Compound & Space group & Theory & mh* [mₑ] \\
\hline
CuY2O4 & Cmcm & ML-r²SCAN & 2.3 \\